Estimated by a model fitted to DFT

{"formula": "I4/mmm TiAl3(112) on Cmcm CaAg(010)", "xc": "ML-estimated r²SCAN+rVV10", "work of interfacial separation [J/m²]": 1.55}